Calculated results with some random noise added

At the approximate DFT-HSE06 level, the complex formed by Mg incorporated on the Si sublattice and Sc incorporated on the Si sublattice in 4H-silicon carbide shows a transition level above valence band (-1/-2) of 1.82 eV.
According to approximate DFT-HSE06, Al on Ga's site next to Li on Ga's site in β-Ga2O3 (space group C2/m) has a transition level above valence band (-1/-2) of 1.13 eV.
At the approximate DFT-HSE06 level, the complex formed by C incorporated on the Si sublattice and a missing Si atom in beta-silicon nitride (remark: C_Si–v_Si(+2) can rearrange into a lower defect; the host may rearrange around C_Si–v_Si(+2); C_Si–v_Si(+1) can rearrange into a lower defect; the host may rearrange around C_Si–v_Si(+1); C_Si–v_Si can rearrange into a lower defect) shows a transition level above valence band (+2/+1) of -0.37 eV.
According to approximate DFT-HSE06, the complex formed by Al incorporated on the Zr sublattice and Ge incorporated on the Zr sublattice in monoclinic zirconium dioxide (space group P21/c, No. 14) has a transition level above valence band (-1/-3) of 4.12 eV.